CaIrPtSb2 [P4/nmm] / ML-r²SCAN / resistivity times mean free path: 16.7 ×10⁻¹⁶ Ω m²
Ba2F2SnTe2 [P-4m2] / ML-r²SCAN + spin-orbit coupling / conduction spin splitting coefficient α: 0.1823 eV Å